Rough figures, taken from calculations and perturbed at random.

The approximate r2SCAN (VASP, on a learned potential's structure, cutoff ev: 450, mesh ang: 32) grain boundary segregation energy per defect for a Σ5 twist (100) grain boundary in Cu with S in hole 3 and C for its roomy atom and its tight atom taken out is about -0.04 eV.
Property: grain boundary segregation energy per defect; system: a Σ13(320) grain boundary in Mo with vacancies at both the loose site and the tight site; approximate r2SCAN (Ansatz, on a learned potential's structure, grain ang: 14, mesh ang: 32, relaxed ang: 10) value: -1.9 eV.
Question: For the Mo Σ5(210) GB with one vacancy at its large-volume site and another at its small-volume site, what is the grain boundary segregation energy per defect in approximate LDA (VASP, on a learned potential's structure)? Answer: about -2.0 eV.
The grain boundary segregation energy per defect for a Σ19(116) molybdenum grain boundary containing an interstitial carbon impurity at site 1, according to approximate r2SCAN meta-GGA, is about -2.06 eV.
For the grain boundary segregation energy per defect of a Σ = 11 (113) grain boundary in iridium modeled in a 2-fold cell with an interstitial nitrogen impurity at site 1, approximate r2SCAN (VASP, on a learned potential's structure, cutoff ev: 450, mesh ang: 32) yields about 0.86 eV.
Here the grain boundary segregation energy per defect for the Ru (10-14) grain boundary (structure 2) with S at interstitial site 3 is given by approximate r2SCAN meta-GGA as about -3.00 eV.
Q: What is the approximate r2SCAN (Ansatz, relaxing) grain boundary segregation energy per defect for a Σ3 twist (110) grain boundary in Mo with S in hole 1 and its roomy atom taken out and its tight atom taken out? A: -1.8 eV.
The grain boundary segregation energy per defect obtained with approximate r2SCAN meta-GGA for the C-segregated Σ3(112) Mo GB (3-fold cell, interstitial site 2) is about -1.34 eV.
